Calculated results with some random noise added

We ran approximate HSE06 on a nearest-neighbor pair of a carbon atom at an interstitial site and magnesium replacing a carbon atom in diamond (remark: Mg_C–C_i(+1) has rearranged away from the named sites) and found that its transition level above valence band (+1/-1) is 2.8 eV.

We ran approximate HSE06 on a missing La atom paired with a V_O vacancy in rhombohedral LaAlO3 and found that its -2/-3 level relative to the VBM is 4.49 eV.

We ran approximate HSE06 on Si on Hf's site next to Zr on Hf's site in monoclinic HfO2 and found that its (0/-1) level measured from the valence band maximum is 4.49 eV.

When a nearest-neighbor pair of a N_O substitution and gallium at an aluminum site in θ-Al2O3 is calculated with approximate HSE06, the thermodynamic charge transition level (+1/0) from the valence band is 1.96 eV.

When a complex of copper on the gallium site and indium on the gallium site in zinc-blende GaAs is calculated with approximate HSE06, the ε(-1/-2) − E_V is 0.48 eV.

We ran approximate HSE06 on N on O's site next to Si on Hf's site in HfSiO4 (I41/amd) and found that its ε(0/-1) above the valence band maximum is 2.44 eV.

When a nearest-neighbor pair of a Sr_Hf substitution and La at a Hf site in Hf0.5Zr0.5O2 in hafnia's polar orthorhombic form, with Hf and Zr in alternate (001) planes is calculated with approximate HSE06 (remark: the host may rearrange around La_Hf–Sr_Hf(-1)), the thermodynamic charge transition level (-1/-3) from the valence band is 1.11 eV.

We ran approximate HSE06 on a vacancy on the oxygen site in bixbyite Sc2O3 and found that its thermodynamic +2/+1 level above the valence band is 3.39 eV.

When Mg on Ge's site in quartz-type GeO2 is calculated with approximate HSE06, the transition level for -1/-2 relative to the VBM is 3.25 eV.

When the 1NN complex of a single Al atom replacing Ti with the Nb-on-Ti substitution in rutile TiO2 (P42/mnm) is calculated with approximate HSE06 (remark: sensitive to the host's soft mode), the (0/-1) level measured from the valence band maximum is 3.59 eV.

When F in place of one O atom paired with a F atom occupying an O site in monoclinic ZrO2 (P21/c) is calculated with approximate HSE06 (remark: at or just beyond a band edge in HSE06), the ε(0/-1) referenced to the valence band edge is 4.9 eV.

When the 1NN complex of Li substituting for Ga with the Be_i defect in wurtzite GaN is calculated with approximate HSE06 (remark: Li_Ga–Be_i(0) can rearrange into a lower defect; Li_Ga–Be_i(0) is lower with its parts further apart; Li_Ga–Be_i can rearrange into a lower defect), the thermodynamic charge transition level (+1/0) from the valence band is 1.44 eV.